Calculated results with some random noise added

HfZrO4 (Pc), substitutional La on the Hf site and La at a site normally held by Hf side by side, an ordered alloy; approximate HSE06 (remark: the host may rearrange around La_Hf–La_Hf(+2); La_Hf–La_Hf can rearrange into a lower defect; the host may rearrange around La_Hf(+1)); binding energy (positive if they attract) (La_Hf(+1) + La_Hf(+1) → La_Hf–La_Hf(+2)) 0.73 eV
polar orthorhombic HfO2, vacant oxygen site; approximate HSE06; location of ε(+1/0) above the valence band edge 3.75 eV
α-quartz SiO2, C on interstitial sites with charge 0; approximate r2SCAN (remark: The r2SCAN search in 72 sites also met a path whose top is at only about 2.5 eV; The lowest form's or the saddle's largest moves, in the smaller cell and then in HSE06, add up to over 0.8 Å, so HSE06's value is less sure); migration barrier (in all three dimensions) 3.69 eV
crystalline InGaZnO4, with Ga and Zn ordered in rows, Al_Ga-Li_Zn pair; approximate HSE06; binding energy (positive if they attract) (Al_Ga(0) + Li_Zn(+1) → Al_Ga–Li_Zn(+1)) 0.24 eV
CuAu-I ordered InGaAs2 (P-4m2), complex of a tin atom occupying an indium site and a hydrogen atom at an interstitial site, an ordered alloy; approximate HSE06; fixed-charge binding energy (q = 0) 0.37 eV
corundum (Al2O3), first-neighbour pair formed by the La-on-Al substitution and Zn occupying one Al site; approximate HSE06; E(0/-1) − E_VBM 1.6 eV
wurtzite ZnO (P63mc), Mg replacing a Zn atom paired with a Zn_i interstitial; approximate HSE06 (remark: Mg_Zn–Zn_i(+2) has rearranged away from the named sites); binding energy, neutral complex from neutral partners 0.17 eV
monoclinic Ga2O3, complex of S in place of one O atom and S on the O site; approximate HSE06; binding energy (positive if they attract) (S_O(0) + S_O(0) → S_O–S_O(0)) -0.49 eV
BN, Mg(i) in charge state +2, hexagonal; approximate r2SCAN; energy barrier for diffusion (excluding formation) (within the (0 0 1) plane) 0.13 eV
wurtzite GaN, P on N's site next to a vacancy of N; approximate HSE06; ε(+1/0) referenced to the valence band edge 2.57 eV
SiGe, ordered as zinc blende (the real alloy is random), vacant Si site beside a Ge vacancy; approximate HSE06 (remark: v_Ge–v_Si(0) can rearrange into a lower defect; v_Ge–v_Si can rearrange into a lower defect; v_Ge(0) can rearrange into a lower defect); binding energy (positive if they attract) (v_Ge(0) + v_Si(0) → v_Ge–v_Si(0)) 2.01 eV
monoclinic ZrO2, nearest-neighbour configuration of La on the Zr sublattice and the La-on-Zr substitution; approximate HSE06 (remark: the host may rearrange around La_Zr–La_Zr(0)); thermodynamic 0/-2 level above the valence band 1.69 eV
bixbyite In2O3, Al_In-N_O complex; approximate HSE06; ε(0/-1) referenced to the valence band edge 2.49 eV
2H-MoS2 (P63/mmc), nitrogen substituting for sulfur next to tantalum at a molybdenum site; approximate HSE06; binding energy when E_F lies at the valence band's top 0.02 eV